# Surrogate-model predictions (not calculations)

CaSeO$_{3}$ (space group No. 147)
functional: ML-DFT-HSE06
predicted energy band gap: 5.5 eV

FeAsP (space group No. 63)
functional: ML-DFT-HSE06
predicted energy band gap: 0.2 eV

Ge$_{11}$H$_{21}$BrCl$_{4}$N$_{2}$ (space group No. 36)
functional: ML-DFT-HSE06
predicted energy band gap: 3.7 eV

PdBi$_{3}$Sr$_{5}$ (space group No. 140)
functional: ML-DFT-HSE06
predicted energy band gap: 0.0 eV

CaAg2GeSe4 (space group P-42m)
functional: ML-GW (G0W0 from HSE06)
predicted energy band gap: 1.6 eV

Zn$_{7}$MgBAsSe$_{2}$O$_{6}$ (space group No. 12)
functional: ML-DD-RSH-CAM with spin-orbit coupling
predicted energy band gap: 2.4 eV

K$_{2}$B$_{2}$Te$_{5}$ (space group No. 62)
functional: ML-DFT-HSE06
predicted energy band gap: 1.9 eV

RbSbO$_{3}$ (space group No. 221)
functional: ML-DFT-HSE06
predicted energy band gap: 1.2 eV

MnCaSe$_{2}$ (space group No. 166)
functional: ML-DFT-HSE06
predicted energy band gap: 2.8 eV

RbTb2CoB6MoO17 (space group P-1)
functional: ML-DFT-HSE06
remark: 4f levels left out
predicted energy band gap: 3.3 eV

VSn$_{2}$F$_{8}$ (space group No. 12)
functional: ML-DFT-HSE06
predicted energy band gap: 2.6 eV

GaBi$_{3}$Te$_{6}$ (space group No. 166)
functional: ML-DFT-HSE06
predicted energy band gap: 0.1 eV

PtNa$_{4}$H$_{6}$ (space group No. 87)
functional: ML-DFT-HSE06
predicted energy band gap: 3.2 eV

ordered MgSe$_{0.5}$Te$_{0.5}$ (space group No. 194)
functional: ML-evGW0
predicted energy band gap: 2.3 eV

NiGa5(PO4)6 (space group P63mc)
functional: ML-DFT-HSE06
predicted energy band gap: 1.4 eV

Sr7Y2SO11 (space group R-3m)
functional: ML-DFT-HSE06
predicted energy band gap: 3.6 eV

Al2GeBr8 (space group C2/m)
functional: ML-DFT-HSE06
predicted energy band gap: 4.1 eV

InAl$_{6}$S$_{4}$ (space group No. 12)
functional: ML-DFT-HSE06
predicted energy band gap: 0.0 eV

AlGaCuYS$_{4}$ (space group No. 15)
functional: ML-HSEsol
predicted energy band gap: 2.2 eV

LuYBa$_{2}$Te$_{5}$ (space group No. 36)
functional: ML-DD-RSH-CAM with spin-orbit coupling
predicted energy band gap: 1.5 eV

Sb$_{2}$O$_{2}$S (space group No. 186)
functional: ML-DFT-HSE06
predicted energy band gap: 2.1 eV

Sc$_{3}$PuLa$_{4}$Na$_{8}$S$_{16}$ (space group No. 11)
functional: ML-DFT-HSE06
predicted energy band gap: 2.4 eV

KBaLaSiO5 (space group Ima2)
functional: ML-DFT-HSE06
predicted energy band gap: 5.4 eV

Y3InTi3O12 (space group Pc)
functional: ML-DFT-HSE06
predicted energy band gap: 4.7 eV